Surrogate-model predictions

1. monoclinic HfO2, defect pair of interstitial sodium and interstitial vanadium: ML-HSE06 complex binding energy for (Na(i)-vanadium(i))^0 from Na(i)^+ + vanadium(i)^- (positive means attraction) 0.57 eV
2. alpha-quartz SiO2 (P3221), nearest-neighbor pair of a beryllium interstitial and oxygen at a silicon site: surrogate HSE06 binding energy (attraction positive) for O_Si(0) + Be_i(+2) → O_Si–Be_i(+2) 1.75 eV
3. cubic Y2O3 (Ia-3), first-neighbour pair formed by a single Mg atom replacing Y and the N-on-O substitution: estimated HSE06 energy lowering upon pairing, Mg_Y(-1) + N_O(-1) → Mg_Y–N_O(-2) -0.33 eV
4. In0.5Ga0.5As, with In and Ga in alternate (001) planes (the real alloy is mostly random), Ga at a site normally held by As in the first coordination shell of substitutional Na on the Ga site: ML-estimated HSE06 binding energy with the Fermi level at the conduction band's bottom 0.03 eV
5. bulk hexagonal BN, substitutional Al on the B sublattice paired with a F atom at an interstitial site: surrogate HSE06 binding energy (Fermi level at the conduction band's bottom) 0.35 eV
6. C (Fd-3m), Ge on C's site next to interstitial N: ML-estimated HSE06 E_B (neutral) 0.1 eV
7. zircon, ZrSiO4, one Sn atom in place of a host Si atom immediately neighbouring Al substituting for Si: estimated HSE06 reaction energy gain for Al_Si(0) + Sn_Si(0) → Al_Si–Sn_Si(0) 0.08 eV
8. wurtzite AlN, Ga on Al's site next to Se on N's site: ML-estimated HSE06 reaction energy gain for Ga_Al(0) + Se_N(+3) → Ga_Al–Se_N(+3) 0.24 eV
9. 4H-SiC, bromine substituting for carbon beside aluminum at a carbon site: ML-estimated HSE06 defect-pair binding energy for Al_C(-1) + Br_C(+1) → Al_C–Br_C(0) 0.71 eV
10. bixbyite In2O3, nearest-neighbor pair of interstitial fluorine and lithium at an indium site: estimated HSE06 pair binding energy (Li_In(-2) + F_i(-1) → Li_In–F_i(-3)) -0.57 eV
11. wurtzite GaN, Li on Ga's site next to Ti on Ga's site: ML-HSE06 binding energy (positive if they attract) (Fermi level at the conduction band's bottom) 0.92 eV
12. 2H-WS2 (P63/mmc), first-neighbour pair formed by a single Ba atom replacing W and B substituting for W: ML-estimated HSE06 reaction energy gain for B_W(-1) + Ba_W(0) → B_W–Ba_W(-1) 1.84 eV
13. InGaZnO4 (P2/m), strontium at an indium site next to a Mn_i interstitial, an ordered alloy: estimated HSE06 binding energy (positive if they attract) (Sr_In(-1) + Mn_i(+4) → Sr_In–Mn_i(+3)) 1.89 eV
14. ZB InP, Ti on the In sublattice paired with substitutional In on the P site at nearest-neighbour distance: surrogate HSE06 binding energy in the neutral charge state 1.12 eV
15. β-Ga2O3, nearest-neighbour configuration of the F interstitial and one Ge atom in place of a host Ga atom: ML-predicted HSE06 binding energy with the Fermi level at the conduction band's bottom 0.49 eV
16. θ-Al2O3 (C2/m), Fe_Al-Mg_Al pair: ML-predicted HSE06 binding energy of the +2 complex 0.52 eV